Ni₆₁N₂₆Ti₁₃ glass
functional: ML-r2SCAN
remark: a learned potential made the glass; the modulus is about 15% above a fully relaxed glass's
Young's modulus: 135 GPa

C2/m NbSb2(20-1) on P63mc CdSe(10-10)
functional: ML-r2SCAN+rVV10 with HSE06 band edges
remark: this method failed a lab check
n-type Schottky barrier: 0.27 eV

Cr₂Te₄Zn (Fd-3m, no. 227), (311) facet
functional: ML-r2SCAN
γ_surf: 0.58 J/m2

LaMg2Pt (Cmcm), Mg and La on each other's sites, charge: 0
functional: ML-r2SCAN
close anti-site pair energy: 1.46 eV

GaAs (110) (F-43m) covered by BaAgSb (0001) (P6₃/mmc)
functional: ML-r2SCAN+rVV10
remark: this method failed a lab check
W_sep: 0.51 J/m2

Ce₄N₅ (R-3m, no. 166)
functional: ML-r2SCAN
estimated bandgap energy: 0.00 eV

Ge₁₅Se₂ (P-3m1, no. 164), (0001) facet
functional: ML-r2SCAN+rVV10
valence band maximum below the vacuum level: 4.93 eV

Tc₃Si deposited on HfO₂
functional: ML-r2SCAN
remark: a learned potential made the glass; this method failed a lab check
effective work function (EWF): 4.12 eV

Au₆Cs₈Na (R-3, no. 148), (10-14) facet
functional: ML-PBEsol
γ_surf: 0.14 J/m2

IrNiO₃ (R-3, no. 148), (0001) facet
functional: ML-r2SCAN+U
valence band maximum below the vacuum level: 4.74 eV

interface of Si with GaAs₀.₅₆₂₅P₀.₄₃₇₅ (substrate: GaAs(001))
functional: ML-HSE06 + SOC
remark: this method failed a lab check
valence-band edge of Si above that of GaAs₀.₅₆₂₅P₀.₄₃₇₅: 0.02 eV

AgCoF₃ (P-1, no. 2), (010) facet, from the bulk band edges
functional: ML-HSE06
valence band maximum below the vacuum level: 6.71 eV

CoGe₃Tb (I4mm, no. 107)
functional: ML-r2SCAN
remark: 4f levels left out
estimated bandgap energy: 0.00 eV

BaCaGe2 (Pmc21), (110) surface
functional: ML-r2SCAN
γ_surf: 0.59 J/m2

Cs₂MoSe₄ (Pnma, no. 62)
functional: ML-r2SCAN+rVV10
me*: 1.28 m₀

crystalline Cr3Hf on amorphous HfSiO4
functional: ML-r2SCAN
remark: a learned potential made the glass
ideal work of separation with unrelaxed surfaces: 2.85 J/m2